# Neural-network predictions for possibly hypothetical materials

We ran ML-HSE06+SOC on In₀.₁₂₅Al₀.₈₇₅As₀.₅₆₂₅Sb₀.₄₃₇₅/GaAs₀.₅Sb₀.₅, coherently strained to (001)-oriented GaAs (remark: this method failed a lab check) and found that its hole barrier from In₀.₁₂₅Al₀.₈₇₅As₀.₅₆₂₅Sb₀.₄₃₇₅ into GaAs₀.₅Sb₀.₅ is -0.4 eV. When In₀.₁₂₅Al₀.₈₇₅As₀.₈₁₂₅Sb₀.₁₈₇₅/GaAs₀.₅₆₂₅Sb₀.₄₃₇₅, coherently strained to (110)-oriented GaSb is calculated with ML-HSE06+SOC (remark: this method failed a lab check), the hole barrier from In₀.₁₂₅Al₀.₈₇₅As₀.₈₁₂₅Sb₀.₁₈₇₅ into GaAs₀.₅₆₂₅Sb₀.₄₃₇₅ is -0.5 eV. We ran ML-HSE06+SOC on In₀.₇₅Al₀.₂₅P/In₀.₀₆₂₅Al₀.₃₇₅Ga₀.₅₆₂₅As, coherently strained to (001)-oriented InP (remark: this method failed a lab check) and found that its hole barrier from In₀.₇₅Al₀.₂₅P into In₀.₀₆₂₅Al₀.₃₇₅Ga₀.₅₆₂₅As is -0.5 eV. We ran ML-HSE06+SOC on In₀.₁₂₅Ga₀.₈₇₅Sb/Al₀.₂₅Ga₀.₇₅Sb, coherently strained to (001)-oriented InP (remark: this method failed a lab check) and found that its hole barrier from In₀.₁₂₅Ga₀.₈₇₅Sb into Al₀.₂₅Ga₀.₇₅Sb is 0.2 eV. When In₀.₃₁₂₅Ga₀.₆₈₇₅P/In₀.₁₈₇₅Al₀.₃₁₂₅Ga₀.₅As, coherently strained to (001)-oriented GaAs is calculated with ML-HSE06+SOC (remark: this method failed a lab check), the hole barrier from In₀.₃₁₂₅Ga₀.₆₈₇₅P into In₀.₁₈₇₅Al₀.₃₁₂₅Ga₀.₅As is -0.3 eV. When In₀.₈₇₅Al₀.₁₂₅P/In₀.₃₁₂₅Al₀.₆₈₇₅As, coherently strained to (001)-oriented In₀.₁₂₅Al₀.₈₇₅As is calculated with ML-HSE06+SOC (remark: this method failed a lab check), the hole barrier from In₀.₈₇₅Al₀.₁₂₅P into In₀.₃₁₂₅Al₀.₆₈₇₅As is -0.2 eV. When ZnSe₀.₇₅Te₀.₂₅/Cd₀.₁₂₅Mg₀.₈₇₅Se₀.₉₃₇₅Te₀.₀₆₂₅, coherently strained to (110)-oriented InP is calculated with ML-HSE06+SOC (remark: this method failed a lab check), the hole barrier from ZnSe₀.₇₅Te₀.₂₅ into Cd₀.₁₂₅Mg₀.₈₇₅Se₀.₉₃₇₅Te₀.₀₆₂₅ is 0.8 eV. When In₀.₉₃₇₅Al₀.₀₆₂₅As/In₀.₁₂₅Al₀.₈₇₅Sb, coherently strained to (001)-oriented GaAs is calculated with ML-HSE06+SOC (remark: this method failed a lab check), the hole barrier from In₀.₉₃₇₅Al₀.₀₆₂₅As into In₀.₁₂₅Al₀.₈₇₅Sb is -0.5 eV. We ran ML-HSE06+SOC on AlP/In₀.₂₅Al₀.₂₅Ga₀.₅As₀.₈₁₂₅Sb₀.₁₈₇₅, coherently strained to (001)-oriented GaAs (remark: this method failed a lab check) and found that its hole barrier from AlP into In₀.₂₅Al₀.₂₅Ga₀.₅As₀.₈₁₂₅Sb₀.₁₈₇₅ is -1.2 eV. When GaAs0.125Sb0.875/CdSe on ZnSe0.5625Te0.4375(110) is calculated with ML-HSE06+SOC (remark: this method failed a lab check), the hole barrier from GaAs₀.₁₂₅Sb₀.₈₇₅ into CdSe is 1.5 eV. We ran ML-HSE06+SOC on InP/In₀.₃₁₂₅Al₀.₆₈₇₅As, coherently strained to (001)-oriented ZnSe₀.₀₆₂₅Te₀.₉₃₇₅ (remark: this method failed a lab check) and found that its hole barrier from InP into In₀.₃₁₂₅Al₀.₆₈₇₅As is -0.1 eV. When GaAs₀.₅₆₂₅Sb₀.₄₃₇₅/GaAs₀.₇₅Sb₀.₂₅, coherently strained to (001)-oriented Ge is calculated with ML-HSE06+SOC (remark: this method failed a lab check), the hole barrier from GaAs₀.₅₆₂₅Sb₀.₄₃₇₅ into GaAs₀.₇₅Sb₀.₂₅ is 0.2 eV. We ran ML-HSE06+SOC on ZnSe0.6875Te0.3125/Hg0.375Mg0.625S on InP(001) (remark: this method failed a lab check) and found that its hole barrier from ZnSe₀.₆₈₇₅Te₀.₃₁₂₅ into Hg₀.₃₇₅Mg₀.₆₂₅S is 1.1 eV. When In₀.₀₆₂₅Al₀.₁₈₇₅Ga₀.₇₅As/Al₀.₆₈₇₅Ga₀.₃₁₂₅Sb, coherently strained to (001)-oriented In₀.₃₇₅Ga₀.₆₂₅As is calculated with ML-HSE06+SOC (remark: this method failed a lab check), the hole barrier from In₀.₀₆₂₅Al₀.₁₈₇₅Ga₀.₇₅As into Al₀.₆₈₇₅Ga₀.₃₁₂₅Sb is -0.7 eV. When Si0.125Ge0.875/In0.9375Al0.0625As0.75P0.25 on InP(001) is calculated with ML-HSE06+SOC (remark: this method failed a lab check), the hole barrier from Si₀.₁₂₅Ge₀.₈₇₅ into In₀.₉₃₇₅Al₀.₀₆₂₅As₀.₇₅P₀.₂₅ is 0.6 eV. We ran ML-HSE06+SOC on Si₀.₃₄₃₇₅Ge₀.₆₅₆₂₅/Si₀.₈₇₅Ge₀.₀₉₃₇₅Sn₀.₀₃₁₂₅, coherently strained to (001)-oriented Si₀.₂₅Ge₀.₇₅ (remark: this method failed a lab check) and found that its hole barrier from Si₀.₃₄₃₇₅Ge₀.₆₅₆₂₅ into Si₀.₈₇₅Ge₀.₀₉₃₇₅Sn₀.₀₃₁₂₅ is 0.2 eV.